orthorhombic NiSnSr (space group Immm, #71) / ML-r2SCAN / highest plasma frequency 4.1 eV
Ni16Nb6Si7 G phase / ML-r2SCAN / cohesive energy 5.6 eV/atom
hexagonal AlInTi4Te2 (space group P-6m2, #187) / ML-r2SCAN / Young's modulus 120 GPa
Hf2Ga21Co4Ru4 (space group Immm) / ML-r2SCAN / interband ε2 (1.5 eV) 24